Machine-learning estimates, not calculations

rutile SnO2 (P42/mnm), Zr on Sn's site next to interstitial vanadium (V, which isn't a vacancy); ML-HSE06; binding energy (positive if they attract) (Zr_Sn(0) + vanadium_i(+2) → Zr_Sn–vanadium_i(+2)): 0.3 eV